The (001) surface of La24Sn8B3C (C2221) was studied in ML-RPBE, where its adsorption energy of O by RPBE equals -3.02 eV.